Values estimated by a neural network for known or invented materials

Calculations on CaLaAuZn (P4mm) with ML-DFT (r2SCAN) yield a predicted band gap of 0.00 eV.

With ML-DFT (r2SCAN), we obtain for monoclinic Eu8RuIn2 (#12) a predicted band gap of 0.00 eV.